Surrogate-model predictions

crystal & symmetry & system & theory & remark & result \\
\hline
beta-Ga2O3 & C2/m & Ti on Ga's site next to Ti on Ga's site & ML-HSE06 & shallow levels aren't counted & E$_c$ − ε(1+/2+) 1.07 eV \\
wurtzite gallium(III) nitride & - & pair made of a Sr-for-Ga substitution and a native N interstitial & ML-HSE06 & shallow levels aren't counted & E$_c$ − ε(0/1+) 2.16 eV \\
monoclinic hafnium dioxide & - & pair made of a vacancy on the Hf sublattice and the Cu interstitial & ML-estimated HSE06 & shallow levels aren't counted & E$_c$ − ε(1-/1+) 4.27 eV \\
cubic Y2O3 & Ia-3 & O on Y's site next to interstitial Cu & ML-estimated HSE06 & shallow levels aren't counted & E$_c$ − ε(1-/0) 2.13 eV \\
alpha-aluminium oxide & - & pair made of an As-for-Al substitution and a C-for-O substitution & ML-HSE06 & shallow levels aren't counted & E$_c$ − ε(2+/4+) 5.99 eV \\
wurtzite AlN & P63mc & Ca on Al's site next to Mn on Al's site & surrogate HSE06 & shallow levels aren't counted & E$_c$ − ε(1+/2+) 5.5 eV \\
HfZrO4 & Pc & Ta on Hf's site next to interstitial Cu, an ordered alloy & ML-predicted HSE06 & shallow levels aren't counted & E$_c$ − ε(1-/0) 0.86 eV \\
bixbyite In2O3 & Ia-3 & K on In's site next to interstitial Be & ML-predicted HSE06 & shallow levels aren't counted & E$_c$ − ε(1+/2+) 2.46 eV \\
diamond cubic silicon & - & pair made of Cl at a substitutional site and Pt at a substitutional site & ML-estimated HSE06 & shallow levels aren't counted & E$_c$ − ε(0/1+) 0.3 eV \\
h-boron nitride & - & pair made of a C-for-B substitution and a Ti-for-B substitution & ML-predicted HSE06 & shallow levels aren't counted & E$_c$ − ε(0/1+) 2.19 eV \\
carbon & Fd$\bar{3}$m, No. 227 & pair made of Lu at a substitutional site and P at a substitutional site & estimated HSE06 & shallow levels aren't counted & E$_c$ − ε(1+/2+) 4.18 eV \\
zircon-type hafnium orthosilicate & - & pair made of a Na-for-Si substitution and a Ti-for-Si substitution & ML-estimated HSE06 & shallow levels aren't counted & E$_c$ − ε(4-/3-) 1.31 eV \\